Machine-learning estimates, not calculations

Formula & Theory & Remark & Work of separation [J/m²] \\
\hline
film of L12 Ni3Si(111) on WC-type MoP(10-11) & estimated r²SCAN+rVV10 & - & 4.04 \\
CaSnO3(001) covered by Al3Sc(111) & estimated r²SCAN+rVV10 & this method failed a lab check: a work of adhesion's change between two substrates & 2.6 \\
film of fcc Co(100) on orthorhombic Pd3S(001) & estimated r²SCAN+rVV10 & - & 3.17 \\
P-6m2 NbN(10-10) on Fd-3m CoCr2O4(110) & estimated r²SCAN+rVV10 & this method failed a lab check: work of separation & 1.56 \\